Surrogate-model predictions

orthorhombic CaAg(010)/scheelite HfGeO4(001) interface by estimated r²SCAN+rVV10 (remark: this method failed a lab check: work of separation) => interface separation energy 1.9 J m-2
tetragonal Cs2HgO2(001)/stannite-type Cu2CdSnTe4(101) interface by estimated r²SCAN+rVV10 => interface separation energy 0.28 J m-2
cubic NaCl(100)/tetragonal SrWO4(001) interface by estimated r²SCAN+rVV10 => interface separation energy 0.61 J m-2
loellingite FeAs2(001)/rhombohedral B6P(01-12) interface by estimated r²SCAN+rVV10 => interface separation energy 3.34 J m-2
P31c Si3N4(10-10) on Fm-3m CaF2(110) by estimated r²SCAN+rVV10 => interface separation energy 1.81 J m-2
hexagonal AuSn(0001)/CrB-type NiB(111) interface by estimated r²SCAN+rVV10 => interface separation energy 2.11 J m-2
cubic FeRh(100)/rhombohedral Ga2O3(0001) interface by estimated r²SCAN+rVV10 (remark: this method failed a lab check: work of separation) => interface separation energy 2.65 J m-2
R-3 MgPdF6(01-12) on Cmc21 Ge2ON2(010) by estimated r²SCAN+rVV10 => interface separation energy 1.06 J m-2
hexagonal Be(10-11)/L12 NbRh3(111) interface by estimated r²SCAN+rVV10 => interface separation energy 4.83 J m-2
scheelite-structured LiYF4(101) with a CuAu(101) overlayer by estimated r²SCAN+rVV10 (remark: this method failed a lab check: a work of adhesion's change between two substrates) => work of interfacial separation per unit area 0.49 J m-2
rhombohedral BaTiF6(11-20)/MoSi2-type OsAl2(001) interface by estimated r²SCAN+rVV10 => interface separation energy 1.13 J m-2
cubic TmAu(100)/cubic HfW2(100) interface by estimated r²SCAN+rVV10 => interface separation energy 3.92 J m-2